Provenance: each value below was estimated by a machine-learned model emulating the named method, and none was calculated or measured. Some random noise has been added.

Our ML-estimated HSE06 estimate of the complex binding energy for neutral pair from neutral constituents (positive = bound) for Fe on Si's site next to Ru on Si's site in diamond cubic Si (Fd-3m) is 1.00 eV.
If you need the interstitial-to-cluster binding energy for diamond cubic Si (Fd-3m) containing an extra Al atom between lattice sites attached to a vacancy with four In on neighbouring lattice sites (remark: all defects neutral), ML-estimated HSE06 gives about 1.7 eV.
For the work of separation (relaxed, with the impurity staying on whichever surface gives the lower energy) for W(110) on quartz-structured SiO2(0001) with F at a dose of 1.1e15 cm^-2 where the two meet (remark: not checked against measurements), the ML-estimated r2SCAN value is 0.0 J m-2.
The entry for the Zn(i)–Zn(i) pair in α-germanium records the ML-estimated HSE06 binding energy of the complex (neutral pair from neutral constituents, positive means attraction) as 1.1 eV.
Note that the ML-estimated HSE06 binding energy (positive if they attract) (between neutral defects) for a boron dopant on an aluminum site next to a lithium dopant on an aluminum site in zinc blende AlAs is 0.34 eV.
For a system consisting of interstitial Ru located at the SiGe(100)/OsO2 (relaxed from COD 9007542) boundary (remark: an idealized interface), the ML-estimated r2SCAN segregation energy (dopant energy at the best interface site minus that inside the semiconductor) is about -1.0 eV.
ML-estimated r2SCAN predicts the bulk-to-interface segregation energy for Al substituting for Ge at the Ge(100) face beneath a layer of amorphous TiZrO4 (remark: an idealized interface; a learned potential made the glass) to be -1.2 eV.
With the ML-estimated r2SCAN functional, the relaxed work of separation (cost per unit area of detaching the film, with the impurity on the more favourable face) for Ag(001) on Sc2O3(110) with F at 1/3 monolayer coverage where the two meet (remark: not checked against measurements) works out to 1.3 J m-2.
What does ML-estimated HSE06 give for the complex binding energy (neutral pair from neutral constituents, > 0 is attractive) of a Nb–Nb defect pair (Nb_i–Nb_i) in diamond (C)? about 4.84 eV.
Property: pair binding energy (energy of the isolated neutral defects minus that of the neutral pair); system: substitutional O on the Se site directly beside the Zn adatom in single-layer WSe2; ML-estimated HSE06 value: 1.04 eV.
If ML-estimated HSE06 is used for S at an interstitial site bound to the vacancy-dopant cluster InV in Si (remark: all defects neutral), the resulting stepwise interstitial binding energy is about 5.0 eV.
The ML-estimated r2SCAN value of the work of separation (relaxed separated slabs minus the joined interface, per unit area, with the impurity on its preferred side) for Au(111) on Pd-terminated PdCoO2(0001) with 1.3e15 B atoms per square centimetre trapped beneath the film (remark: not checked against measurements) is 1.49 J m-2.
For W(110) on ThO2(111) with a sheet density of 2.8e14 H atoms per cm² between them (remark: this method failed a lab check: a work of adhesion's change between two substrates), the work of adhesion (energy per area to part the interface into relaxed surfaces, leaving the impurity where the energy is lower) at the ML-estimated r2SCAN+rVV10 level of theory is 1.5 J m-2.
According to ML-estimated r2SCAN, the segregation energy (final minus initial energy as the dopant leaves the semiconductor interior for the best interface site) for the WC/Si(111) heterointerface hosting substitutional Ge on the Si site (remark: an idealized interface) equals about -0.20 eV.
ML-estimated r2SCAN predicts the interface segregation energy for an interstitial Ti atom placed at the amorphous La0.9Ga0.1O1.5-on-SiGe(100) interface (remark: an idealized interface; a learned potential made the glass) to be -5.03 eV.
Property: binding energy (positive if they attract) (between neutral defects); system: Ba substituting for Ge neighboring the Au interstitial in zinc blende Si0.5Ge0.5 (F-43m, ordered alloy); ML-estimated HSE06 value: 2.3 eV.
ML-estimated HSE06 | Br replacing Si adjacent to vanadium replacing Si in zinc-blende SiGe (an ordered alloy) | binding energy Eb (neutral defects, isolated defects minus complex) | about 1.1 eV
